* CaAl2(PO4)2F2 [P2_12_12_1]: ML-r2SCAN pressure coefficient of the band gap dE_g/dP 54 meV/GPa
* BaSrTa2Fe2O10 [Imm2]: ML-r2SCAN+U pressure coefficient of the band gap dE_g/dP -2 meV/GPa
* Si12H22N6O10 [P-1]: ML-r2SCAN+rVV10 pressure coefficient of the band gap dE_g/dP 32 meV/GPa
* Ti5IrO12 [F222]: ML-r2SCAN+U pressure coefficient of the band gap dE_g/dP -5 meV/GPa